Machine-learning estimates, not calculations

Crystal; Functional; Work of separation (WoS) [J/m2]
Pnna BiNbO4(010) on P63/mmc K3As(0001); ML-predicted r²SCAN+rVV10; 1.5